Estimated by a model fitted to DFT

With ML-r²SCAN+rVV10, we obtain for Rh(001)/Sr-terminated SrVO3(001) (remark: this method has passed no lab check, and failed one on pairs that react) an interface separation energy of 1.4 J/m². With ML-r²SCAN+rVV10, we obtain for a bcc Ta(110)/tetragonal W5Si3(100) stack a work of separation per unit area of 3.6 J/m². Calculations on Pm-3m RuAl(100) on I4/mmm SrGa4(112) with ML-r²SCAN+rVV10 yield a work of separation per unit area of 4.2 J/m². With ML-r²SCAN+rVV10, we obtain for a hexagonal WC(10-10)/cubic CdF2(110) stack (remark: this method failed a lab check: work of separation) a work of separation per unit area of 0.8 J/m².